Estimates from a network trained on simulations for known or invented materials

With ML-DFT-r2SCAN, we obtain for V_{Fe}⁰ in Fe₃Al₁₃ in R3c, #161 (Fe-rich limit) an E_form of 1.88 eV.